a TiAl2/α-Ga2O3 (0001) Schottky junction was studied in ML-r2SCAN with HSE06 band edges (remark: this method failed a lab check), where its electron barrier equals 0.0 eV.
Within ML-r2SCAN with HSE06 band edges, a Pb/H-terminated diamond (001) Schottky junction (remark: this method failed a lab check) is found to have an electron barrier of 4.9 eV.
Within ML-r2SCAN with HSE06 band edges, a ScB2/ZnO (000-1) Schottky junction (remark: this method failed a lab check) is found to have an electron barrier of -0.1 eV.
a TaS2/AlP (001) Schottky junction was studied in ML-r2SCAN with HSE06 band edges (remark: this method failed a lab check), where its electron barrier equals 0.7 eV.
Within ML-r2SCAN with HSE06 band edges, a Gd/3C-SiC (001) Schottky junction (remark: this method failed a lab check; 4f levels left out) is found to have an electron barrier of 0.4 eV.
a Bi/ZnO (000-1) Schottky junction was studied in ML-r2SCAN with HSE06 band edges (remark: this method failed a lab check), where its electron barrier equals 0.8 eV.
a CoSi2/β-Ga2O3 (001) Schottky junction was studied in ML-r2SCAN with HSE06 band edges (remark: this method failed a lab check), where its electron barrier equals 0.5 eV.
a Ta2Co/6H-SiC (0001) Schottky junction was studied in ML-r2SCAN with HSE06 band edges (remark: this method failed a lab check), where its electron barrier equals 0.9 eV.
NbO on InGaAs2(001) was studied in ML-r2SCAN with HSE06 band edges (remark: this method failed a lab check), where its electron barrier equals 0.0 eV.
Within ML-r2SCAN with HSE06 band edges, a MoPt2Si3/AlN (000-1) Schottky junction (remark: this method failed a lab check) is found to have an electron barrier of 2.1 eV.
Pd5B2 on diamond(001) was studied in ML-r2SCAN with HSE06 band edges (remark: this method failed a lab check), where its electron barrier equals 4.4 eV.
a La3Se4/AlN (0001) Schottky junction was studied in ML-r2SCAN with HSE06 band edges (remark: this method failed a lab check), where its electron barrier equals 1.2 eV.